{"compound": "a-SiO₂/(Na,Ag)Ox/a-HfO₂ (Na:Ag = 75:25 in the interlayer)", "method": "ML-r²SCAN", "remark": "a learned potential made the glass; this method failed a lab check; the HfO2 is largely crystalline", "ΔVt [V]": -1.539}
{"compound": "diamond (001)–V₃Sb interface", "method": "ML-r2SCAN with HSE06 band edges", "remark": "this method failed a lab check", "n-type SBH [eV]": 3.74}
{"compound": "3C-SiC (110)–Zr₅Si₃ interface", "method": "ML-r2SCAN with HSE06 band edges", "remark": "this method failed a lab check", "n-type SBH [eV]": 0.48}
{"compound": "ZnTe (001)–VB interface", "method": "ML-r²SCAN", "interfacial energy per unit area (γ_int) [J/m^2]": 2.40}
{"compound": "glassy W₇₂Ti₁₈N₁₀", "method": "ML-r²SCAN", "remark": "a learned potential made the glass; the modulus is about 15% above a fully relaxed glass's", "Young modulus [GPa]": 211}
{"compound": "VRh₃P", "space_group": "#221", "system": "(211) slab", "method": "ML-r²SCAN", "γ_surf [J/m^2]": 1.52}
{"compound": "CaCuSbF", "space_group": "#123", "method": "ML-r2SCAN+rVV10", "E_form [eV per atom]": -1.81}
{"compound": "ScRePt₆", "space_group": "#123", "method": "ML-GGA-PBEsol", "ρ(300 K) [micro-ohm cm]": 31.1}
{"compound": "Zn0.125Cd0.1875Mg0.6875S/MgS on Hg0.3125Mg0.6875S(001)", "method": "ML-HSE06+SOC", "remark": "this method failed a lab check", "valence band lineup (Zn₀.₁₂₅Cd₀.₁₈₇₅Mg₀.₆₈₇₅S measured from MgS) [eV]": 0.36}
{"compound": "Ti₂Zn₂Sn₃Ge₄", "space_group": "#129", "method": "ML-r²SCAN", "shear elastic modulus [GPa]": 39.9}
{"compound": "Pt₅Zn₂AlSi₇", "space_group": "#71", "method": "ML-r²SCAN", "estimated VBM–CBM gap [eV]": 0.00}
{"compound": "Cd₄SnGe₄As₆Te", "space_group": "#216", "method": "ML-r²SCAN", "estimated VBM–CBM gap [eV]": 0.00}